Estimates for ideal, clean interfaces

ML-r2SCAN+rVV10 gives the PrMg(110)/InN(11-20) interface (remark: this method failed a lab check: work of separation) a work of separation of 2.44 J/m².

ML-r2SCAN+rVV10 gives the Ti3Ge(101)/Ta6S(001) interface a work of separation of 4.68 J/m².

ML-r2SCAN+rVV10 predicts that the tetragonal YSi2(103)/Ti3AlC2(0001) interface has a work of separation of 3.58 J/m².

ML-r2SCAN+rVV10 predicts that P63/mcm Hf5Ge3(10-10) on F-43m InSb(110) (remark: this method failed a lab check: work of separation) has a work of separation of 1.99 J/m².